Neural-network predictions for known or invented materials (not calculations):

With ML-r2SCAN+rVV10 with HSE06 band edges, we obtain for Al3Sc(111) on MgCO3(10−14) (calcite structure) an n-type SBH of 2.23 eV. Calculations on monoclinic Se2NiFeC8 in P2/m, monoclinic with ML-r2SCAN+U (remark: without LO-TO splitting) yield a highest optical phonon frequency at Γ of 1587 cm⁻¹. Calculations on hexagonal YInS2 in P6_122, hexagonal with ML-hybrid DFT (HSE06) yield an estimated energy band gap of 1.28 eV. With ML-r2SCAN+rVV10 with HSE06 band edges, we obtain for tetragonal MgSiAs2(110) with a hexagonal Mg(10-11) overlayer (remark: this method failed a lab check) an n-type SBH of 0.56 eV. Calculations on hexagonal Ti2GaC(0001)/hexagonal BN(0001) with ML-r2SCAN+rVV10 (remark: this method failed a lab check) yield a work of separation of 1.17 J m-2. Calculations on CsSc3Ti4N8 in P3m1 with ML-DFT (r2SCAN) yield a modulus of elasticity in shear of 120 GPa. Calculations on a (20-1)-oriented surface of monoclinic HoCr2O5 in P2_1/c, monoclinic (from the bulk band edges) with ML-hybrid DFT (HSE06) (remark: 4f levels left out) yield a valence band maximum below the vacuum level of 6.39 eV. With ML-DFT (r2SCAN), we obtain for Hf6ZrScTi2Au6 in P2/m a plasma energy of 2.68 eV. Calculations on tetragonal CoNi5Si in P4/mmm, tetragonal with ML-hybrid DFT (HSE06) yield an estimated energy band gap of 0.00 eV. Calculations on triclinic ordered CuPSe1.5S1.5 in P1, triclinic with ML-hybrid DFT (HSE06) yield an estimated energy band gap of 2.09 eV. With ML-DFT (r2SCAN), we obtain for a neutral N vacancy in OsTc7N4 in P63/mmc (N-rich) a defect formation energy of 1.08 eV. With ML-DFT (r2SCAN), we obtain for the (110) surface of Mg2ZnF6 in P42/mnm a valence band maximum below the vacuum level of 8.76 eV. With ML-hybrid DFT (HSE06), we obtain for TbBiO3 in P6322 an electronic part of the relative permittivity (εel) of 4.48. With ML-HSEsol, we obtain for tetragonal Cs5S3 in I4/m, tetragonal a static dielectric constant κ of 9.4. With ML-DFT (r2SCAN), we obtain for a PdTe2 contact to β-Ga2O3(100) a specific interface energy γi of 1.15 J m-2. With ML-DFT (r2SCAN), we obtain for hexagonal Ti6GaAs2 in P-62m, hexagonal a bulk modulus K of 140 GPa. Calculations on α-Li3N(10-10) grown on cubic SrZrO3(100) with ML-r2SCAN+rVV10 with HSE06 band edges yield a band offset VBM(Li3N) − VBM(SrZrO3) of 1.79 eV. Calculations on Zr3O in R-3 with ML-DFT (r2SCAN) yield a modulus of elasticity in shear of 67 GPa. With an ML model of a dielectric-dependent hybrid + SOC, we obtain for PbHfO3/SrZrO3 on LaScO3(001) (remark: this method failed a lab check) a band offset CBM(SrZrO3) − CBM(PbHfO3) of 1.23 eV. Calculations on Hf2NbZn in Cmcm with ML-r2SCAN, quasi-harmonic to first order yield an αV/3 at 300 K (r2SCAN) of 8.3 ppm/K. With ML-DD-RSH-CAM, we obtain for silicon on the aluminum site in tetragonal ordered Ga0.5Al0.5As in P-4m2, tetragonal (remark: further charges may be stable) a (+1/0) thermodynamic transition level above the valence band edge of 1.98 eV. With ML-DFT (r2SCAN), we obtain for the (100) surface of AgZnPS4 in Pna21 (from the bulk band edges) a valence band maximum below the vacuum level of 6.29 eV. With ML-DFT (r2SCAN), we obtain for amorphous 90HfO2–10ZnO (mol%) (remark: a learned potential made the glass) a static relative permittivity εr of 19.1. Calculations on orthorhombic Ta4SiTe4 in Pbam, orthorhombic with ML-r2SCAN+rVV10 yield a modulus of elasticity in shear of 18.1 GPa.